Rough figures, taken from calculations and perturbed at random

compound	symmetry	case	method	remark	result
diamond	-	-1 state of As_C–V_C pair	approximate r2SCAN	r2SCAN's barrier changed by -0.77 eV from the smaller supercell to the larger, so it may not be converged in the cell's size	migration enthalpy (in all three dimensions) 8.32 eV
Al2O3	R-3c	substitutional Be on the Al sublattice diffusing with a Al vacancy carrying total charge -4, corundum	approximate r2SCAN	The guest and the vacancy have formal charges of one sign, so they may repel, and be kept together only by the definition	diffusion barrier (within the (0 0 1) plane) 1.74 eV
BAs	F-43m	migration of interstitial Cr, zinc-blende, charge 0	approximate r2SCAN	At the highest saddle the closed shell isn't the lowest electronic state; If the spin changes on the way, to 4 unpaired electrons, the barrier in r2SCAN could be as low as 1.86 eV; If the spin changes on the way, to 4 unpaired electrons, the barrier in HSE06 could be as low as 1.51 eV; If the spin changes on the way, to 2 unpaired electrons, the barrier in r2SCAN in the smaller cell could be as low as 2.58 eV	energy barrier for diffusion (excluding formation) (in all three dimensions) 3.23 eV
ZrO2	P21/c	vanadium migration by the interstitial mechanism, monoclinic, charge +2, unpaired electrons: 3	approximate r2SCAN	-	migration barrier (along [1 0 1]) 2.17 eV
rhombohedral LaAlO3	-	interstitial Ni atom [+1], unpaired electrons: 1	approximate HSE06	-	migration barrier (in all three dimensions) 1.66 eV
GaAs	F-43m	Ti_Ga–V_Ga complex carrying total charge -2, zinc-blende	approximate r2SCAN	-	activation energy for migration (in all three dimensions) 2.04 eV
Sc2O3	Ia-3	interstitial tantalum diffusion, bixbyite, charge +2, unpaired electrons: 3	approximate r2SCAN	If the spin changes on the way, to 1 unpaired electrons, the barrier in r2SCAN could be as low as 2.02 eV; If the spin changes on the way, to 1 unpaired electrons, the barrier in HSE06 could be as low as 2.12 eV	migration barrier (in all three dimensions) 2.66 eV
Pt	Fm-3m	C migration by the interstitial mechanism, fcc	approximate r2SCAN	-	migration barrier (in all three dimensions) 0.88 eV